# A fitted model's guesses for real and hypothetical materials (not calculations)

We ran ML-r²SCAN+rVV10 on Gd8SnPt2Rh2Se5 (C2/c) and found that its unscreened plasma frequency is 1.81 eV.
When Rh$_{5}$CoZn$_{4}$ (P4/mmm, #123) is calculated with ML-r²SCAN, the unscreened plasma frequency is 5.43 eV.
When Ti$_{5}$Pt$_{6}$ (Cmmm, #65) is calculated with ML-r²SCAN, the unscreened plasma frequency is 3.12 eV.
We ran ML-r²SCAN on Sr$_{3}$Sn$_{4}$Bi (I4/mcm, #140) and found that its unscreened plasma frequency is 2.13 eV.
When Tb$_{2}$Fe$_{2}$Al (Cmmm, #65) is calculated with ML-r²SCAN, from the Fermi surface, the average plasma frequency is 3.14 eV.
When Pd$_{6}$GaO$_{8}$ (Fm-3m, #225) is calculated with ML-r²SCAN, the unscreened plasma frequency is 1.31 eV.
We ran ML-r²SCAN on Ta$_{3}$Zn$_{10}$Ni$_{6}$Pt$_{14}$ (P6$_{3}$/mmc, #194) and found that its unscreened plasma frequency is 2.53 eV.
When La$_{3}$ScAg$_{3}$Ir (R-3m, #166) is calculated with ML-r²SCAN, the unscreened plasma frequency is 3.12 eV.
When YbLa3 (Pm-3m) is calculated with ML-r²SCAN, the unscreened plasma frequency is 3.00 eV.
We ran ML-r²SCAN on Ti$_{3}$PdIr$_{2}$In$_{2}$Ga (Amm2, #38) and found that its unscreened plasma frequency is 1.48 eV.
When La$_{3}$Ni$_{3}$Zn (Cmcm, #63) is calculated with ML-r²SCAN, from the Fermi surface, the average plasma frequency is 2.75 eV.
We ran ML-r²SCAN on CaCoPdO (Amm2, #38) and found that its unscreened plasma frequency is 2.65 eV.
When Hf$_{10}$Co$_{8}$Ir$_{3}$Ru$_{8}$ (Cmmm, #65) is calculated with ML-r²SCAN, the unscreened plasma frequency is 3.08 eV.
When Ca$_{3}$ZrRh$_{4}$ (P4/mmm, #123) is calculated with ML-r²SCAN, the unscreened plasma frequency is 4.92 eV.
We ran ML-r²SCAN+rVV10 on InNi$_{2}$Sb$_{3}$ (P-3m1, #164) and found that its unscreened plasma frequency is 4.68 eV.
We ran ML-r²SCAN on Bi$_{2}$BeRh$_{3}$Ga$_{4}$ (P-4m2, #115) and found that its unscreened plasma frequency is 4.56 eV.